Learned estimates of DFT results for known or invented materials (not simulated directly).

When cubic Sm3Au3Bi4 intermetallic in I-43d, no. 220 is calculated with ML-r²SCAN, quasi-harmonic to first order, the r²SCAN orientation-averaged coefficient of linear thermal expansion at room temperature is 14.6 10⁻⁶/K.

When Mg16B3 in C2/c is calculated with ML-r²SCAN, quasi-harmonic to first order, the r²SCAN orientation-averaged coefficient of linear thermal expansion at room temperature is 17.9 10⁻⁶/K.

When rhombohedral Ta6Zn2B4Ru3 in R-3m, no. 166 is calculated with ML-DFT (r2SCAN), the direction-averaged coefficient of linear thermal expansion (CLTE) at room temperature is 6.4 10⁻⁶/K.

We ran ML-DFT (r2SCAN) on orthorhombic Ca7YPd8 intermetallic in Pmm2, no. 25 and found that its direction-averaged coefficient of linear thermal expansion (CLTE) at room temperature is 14.8 10⁻⁶/K.

We ran ML-r²SCAN, quasi-harmonic to first order on tetragonal barium gold zinc germanide BaAuZnGe2 in I-4m2, no. 119 and found that its r²SCAN orientation-averaged coefficient of linear thermal expansion at room temperature is 18.2 10⁻⁶/K.

We ran ML-DFT (r2SCAN) on trigonal zirconium iron germanide ZrFeGe2 in P-3m1, no. 164 and found that its direction-averaged coefficient of linear thermal expansion (CLTE) at room temperature is 11.0 10⁻⁶/K.

When monoclinic GaSi4C4N7 in P2_1/m, no. 11 is calculated with ML-r²SCAN+rVV10, quasi-harmonic to first order, the r²SCAN orientation-averaged coefficient of linear thermal expansion at room temperature is 5.6 10⁻⁶/K.

When cubic ErBe13 intermetallic in Fm-3c, no. 226 is calculated with ML-DFT (r2SCAN), the direction-averaged coefficient of linear thermal expansion (CLTE) at room temperature is 9.8 10⁻⁶/K.

We ran ML-DFT (r2SCAN) on orthorhombic ordered Ge0.125Sn0.875O2 in Immm, no. 71 and found that its direction-averaged coefficient of linear thermal expansion (CLTE) at room temperature is 4.0 10⁻⁶/K.

When Pd3Se4 in I4mm is calculated with ML-r²SCAN, quasi-harmonic to first order, the r²SCAN orientation-averaged coefficient of linear thermal expansion at room temperature is 9.3 10⁻⁶/K.

We ran ML-r²SCAN+rVV10, quasi-harmonic to first order on CuIn2PS2 in I-4m2 and found that its r²SCAN orientation-averaged coefficient of linear thermal expansion at room temperature is 6.9 10⁻⁶/K.

When Lu2CdS4 thiospinel is calculated with ML-r²SCAN+rVV10, quasi-harmonic to first order, the r²SCAN orientation-averaged coefficient of linear thermal expansion at room temperature is 6.3 10⁻⁶/K.

We ran ML-DFT (r2SCAN) on monoclinic Y12SiTe3Au2Se6 in C2/m, no. 12 and found that its direction-averaged coefficient of linear thermal expansion (CLTE) at room temperature is 11.5 10⁻⁶/K.

We ran ML-r²SCAN, quasi-harmonic to first order on trigonal Tb2Lu2Zn12Sn intermetallic in P-3m1, no. 164 and found that its r²SCAN orientation-averaged coefficient of linear thermal expansion at room temperature is 17.0 10⁻⁶/K.

We ran ML-r²SCAN, quasi-harmonic to first order on cubic zirconium tin germanide Zr3Sn14Ge9 in F-43m, no. 216 and found that its r²SCAN orientation-averaged coefficient of linear thermal expansion at room temperature is 7.2 10⁻⁶/K.

When CaDyScS4 in P2/m is calculated with ML-r²SCAN, quasi-harmonic to first order, the r²SCAN orientation-averaged coefficient of linear thermal expansion at room temperature is 11.0 10⁻⁶/K.

We ran ML-r²SCAN, quasi-harmonic to first order on rhombohedral SrLa2Zn9 intermetallic in R-3m, no. 166 and found that its r²SCAN orientation-averaged coefficient of linear thermal expansion at room temperature is 20.1 10⁻⁶/K.

When orthorhombic LiAl3 intermetallic in Imm2, no. 44 is calculated with ML-r²SCAN, quasi-harmonic to first order, the r²SCAN orientation-averaged coefficient of linear thermal expansion at room temperature is 19.8 10⁻⁶/K.

We ran ML-DFT (r2SCAN) on tetragonal copper manganese tin selenide (Cu2MnSnSe4) in I-42m, no. 121 and found that its direction-averaged coefficient of linear thermal expansion (CLTE) at room temperature is 8.9 10⁻⁶/K.

We ran ML-DFT (r2SCAN) on monoclinic scandium aluminum gallium oxide ScAl14GaO24 in Pm, no. 6 and found that its direction-averaged coefficient of linear thermal expansion (CLTE) at room temperature is 4.4 10⁻⁶/K.

We ran ML-DFT (r2SCAN) on Y5Te in P4/mmm and found that its direction-averaged coefficient of linear thermal expansion (CLTE) at room temperature is 11.5 10⁻⁶/K.

We ran ML-DFT (r2SCAN) on cubic PdBe3 intermetallic in Fm-3m, no. 225 and found that its direction-averaged coefficient of linear thermal expansion (CLTE) at room temperature is 11.4 10⁻⁶/K.

We ran ML-DFT (r2SCAN) on tetragonal bismuth iridium oxide BiIr2O4 in I4_1/a, no. 88 and found that its direction-averaged coefficient of linear thermal expansion (CLTE) at room temperature is 6.2 10⁻⁶/K.

When cubic ordered Mg0.25Cd0.75Se in P-43m, no. 215 is calculated with ML-DFT (r2SCAN), the direction-averaged coefficient of linear thermal expansion (CLTE) at room temperature is 4.7 10⁻⁶/K.

When hexagonal hafnium iron phosphide Hf6FeP2 in P-62m, no. 189 is calculated with ML-r²SCAN, quasi-harmonic to first order, the r²SCAN orientation-averaged coefficient of linear thermal expansion at room temperature is 8.2 10⁻⁶/K.

We ran ML-DFT (r2SCAN) on YN in I4/m and found that its direction-averaged coefficient of linear thermal expansion (CLTE) at room temperature is 5.7 10⁻⁶/K.

When cubic Laves phase YNi2 is calculated with ML-r²SCAN, quasi-harmonic to first order, the r²SCAN orientation-averaged coefficient of linear thermal expansion at room temperature is 12.5 10⁻⁶/K.

We ran ML-DFT (r2SCAN) on Cs2Ac2TiSiO8 in Cc and found that its direction-averaged coefficient of linear thermal expansion (CLTE) at room temperature is 11.9 10⁻⁶/K.

We ran ML-r²SCAN, quasi-harmonic to first order on tetragonal cesium potassium silver oxide CsK7Ag8O8 in P4/nnc, no. 126 and found that its r²SCAN orientation-averaged coefficient of linear thermal expansion at room temperature is 20.8 10⁻⁶/K.

When orthorhombic BaSr5In6 intermetallic in Cmmm, no. 65 is calculated with ML-r²SCAN, quasi-harmonic to first order, the r²SCAN orientation-averaged coefficient of linear thermal expansion at room temperature is 19.7 10⁻⁶/K.

We ran ML-r²SCAN+rVV10 on cubic lanthanum gallium arsenide LaGa26As27 in F-43m, no. 216 and found that its direction-averaged coefficient of linear thermal expansion (CLTE) at room temperature is 6.2 10⁻⁶/K.

We ran ML-DFT (r2SCAN) on trigonal LaNi4Bi4 intermetallic in P3, no. 143 and found that its direction-averaged coefficient of linear thermal expansion (CLTE) at room temperature is 15.3 10⁻⁶/K.